compound	symmetry	system	functional	remark	result
SnSi<sub>2</sub>S<sub>6</sub> (110)	C2/c, monoclinic	-	ML-r²SCAN	-	OOH adsorption energy using the regularized-restored SCAN (r²SCAN) functional 4.05 eV
TeSe<sub>2</sub>	R-3m, rhombohedral	fluorine substituting for tellurium, in the growth that favours it most	ML-r2SCAN+rVV10 with HSE06 band edges	further charges may be stable	formation energy (E<sub>F</sub> = E<sub>g</sub>/2) 0.67 eV
Sc<sub>6</sub>IrGa<sub>5</sub>	Cmmm, orthorhombic	-	ML-r²SCAN	-	G-modulus 41.5 GPa
ThSc<sub>2</sub>Co<sub>9</sub>	R-3m, rhombohedral	-	ML-r²SCAN	-	bulk modulus 146 GPa
Zr<sub>5</sub>Ga<sub>9</sub>Ni<sub>2</sub>Mo	Pmma, orthorhombic	-	ML-r²SCAN	-	enthalpy of formation -0.59 eV/atom
CoAl2Zn3	Immm	-	ML-GGA-PBEsol	-	G-modulus 55 GPa
Lu2O2Se	P-3m1	(0001) surface	ML-r²SCAN	-	surface energy per unit area 1.08 J/m2
ZrWO4	I41/amd	-	ML-r2SCAN+rVV10	-	bulk modulus 288 GPa
LiMgAsO<sub>4</sub>	Pnma, orthorhombic	-	ML-r2SCAN+rVV10	without LO-TO splitting	highest phonon wavenumber at q = 0 (without LO–TO splitting) 907 cm^-1
Ca<sub>0.5</sub>Sr<sub>0.5</sub>TiO<sub>3</sub>/Ba<sub>0.5</sub>Sr<sub>0.5</sub>Sn<sub>0.25</sub>Ti<sub>0.75</sub>O<sub>3</sub>, pseudomorphic on SrSnO<sub>3</sub>(001)	-	-	an ML model of a dielectric-dependent hybrid+SOC	this method failed a lab check	valence band offset ΔE<sub>v</sub> (positive if lower in the second layer) 0.21 eV
Ca<sub>3</sub>Al<sub>4</sub>Si<sub>2</sub>Ir<sub>4</sub>	Pmmm, orthorhombic	-	ML-r²SCAN	without LO-TO splitting	highest phonon wavenumber at q = 0 (without LO–TO splitting) 431 cm^-1
Hf<sub>5</sub>In<sub>2</sub>C<sub>3</sub>	R-3m, rhombohedral	-	ML-r²SCAN	-	enthalpy of formation -0.90 eV/atom